## Pt4Ir2Bi4Zr4La (P4mm, #99)
ML-DFT (r2SCAN) results
ωp: 2.93 eV

## non-crystalline Si23.1Al8.7Zr6.1O43.5N18.6
ML-r²SCAN+rVV10 results
remark: a learned potential made the glass
ΔEf: -2.48 eV per atom